Machine-learning estimates, not calculations

{"compound": "HfO2", "space_group": "Pca21", "system": "Sc interstitial with charge +3, polar orthorhombic", "method": "estimated r2SCAN", "migration enthalpy [eV]": 2.56}
{"compound": "4H-SiC", "system": "Si_C-V_Si complex", "method": "estimated HSE06", "fixed-charge binding energy for Si_C(0) + v_Si(0) → Si_C–v_Si(0) [eV]": 2.62}